Surrogate-model predictions

cubic AuZn (110) on a cubic Pd16S7 (110) substrate; ML-r2SCAN+rVV10; interfacial work of separation 2.67 J m-2
hexagonal Ti (0001) on an orthorhombic Ba2ZnBi2 (010) substrate; ML-r2SCAN+rVV10 (remark: this method failed a lab check: work of separation); interfacial work of separation 1.61 J m-2
P4/mbm KAlF4(001) on C2/c LiTa3O8(110); ML-r2SCAN+rVV10; interfacial work of separation 0.21 J m-2
rhombohedral Ni3Se2 (01-12) on a tetragonal KrF2 (112) substrate; ML-r2SCAN+rVV10 (remark: this method failed a lab check: work of separation); interfacial work of separation 2.29 J m-2
orthorhombic SrSn (010) on a hexagonal ZnO (10-10) substrate; ML-r2SCAN+rVV10 (remark: this method failed a lab check: work of separation); interfacial work of separation 1.68 J m-2
P63/mmc Ho(10-10) on Pm-3n V3Sb(100); ML-r2SCAN+rVV10; interfacial work of separation 3.06 J m-2
cubic VRh3 (111) on an orthorhombic FeSe2 (010) substrate; ML-r2SCAN+rVV10 (remark: this method failed a lab check: work of separation); interfacial work of separation 2.46 J m-2
trigonal IrGe4 (0001) on a cubic HfB12 (111) substrate; ML-r2SCAN+rVV10; interfacial work of separation 2.78 J m-2
cubic ErAs (100) on a tetragonal CaHBr (001) substrate; ML-r2SCAN+rVV10 (remark: this method failed a lab check: work of separation); interfacial work of separation 0.31 J m-2
tetragonal Bi2O2Te (112) on a tetragonal PbClF (001) substrate; ML-r2SCAN+rVV10; interfacial work of separation 0.28 J m-2
cubic Ta (100) on a tetragonal FePt (101) substrate; ML-r2SCAN+rVV10; interfacial work of separation 4.5 J m-2
orthorhombic TaIrTe4 (001) on a cubic Ag (111) substrate; ML-r2SCAN+rVV10; interfacial work of separation 0.86 J m-2
Pm-3m TmAu(100) on P42/nmc Zn3P2(001); ML-r2SCAN+rVV10 (remark: this method failed a lab check: work of separation); interfacial work of separation 2.31 J m-2
hexagonal PdTe (10-10) on a rhombohedral CdCN2 (01-12) substrate; ML-r2SCAN+rVV10 (remark: this method failed a lab check: work of separation); interfacial work of separation 0.34 J m-2
orthorhombic Pt2Ge3 (001) on a cubic RbCl (100) substrate; ML-r2SCAN+rVV10 (remark: this method failed a lab check: work of separation); interfacial work of separation 0.28 J m-2
Im-3m W(110) on P63/m Nb3Se4(10-10); ML-r2SCAN+rVV10; interfacial work of separation 2.14 J m-2